Rb2NaPaSe4(010) surface (space group P21/c, #14) by ML-r²SCAN+rVV10 → surface energy 0.38 J/m²
Ru3Re(111) surface (space group Fm-3m, #225) by ML-r2SCAN → vacuum work function 4.83 eV
YPt3/BAs (001) metal-semiconductor junction by ML-r2SCAN → interface energy 0.40 J/m²
Eu2MnTiO5 (space group Ima2, #46) by ML-r²SCAN+U, with HSE06's ε∞ → static relative permittivity 24.7
Y2ScAlS6 (space group R3, #146) by ML-r2SCAN → predicted bandgap 2.39 eV
Nb3InC2 (space group P63/mmc) by ML-r2SCAN → predicted bandgap 0.00 eV
Cs6C5O (space group C2/m, #12), interstitial O diffusion, path: the easiest by ML-r²SCAN on a learned potential's paths → barrier height for migration 0.62 eV
La2Cu2Al (space group Immm), (010) surface by ML-r2SCAN → vacuum work function 3.18 eV